ML estimates for known or invented materials (not simulated directly).

Formula	Space group	Method	Stiffness coefficient c12 [GPa]
orthorhombic Er2FeSn4	Ibam	ML-DFT-r2SCAN	46